# Properties predicted by machine learning for real and hypothetical materials (not calculations)

| formula | space group | functional | predicted band gap [eV] |
|---|---|---|---|
| Ba<sub>13</sub>Si<sub>3</sub>Sn<sub>5</sub>Te<sub>9</sub>Se<sub>3</sub> | #12 | ML-evGW0 | 1.6 |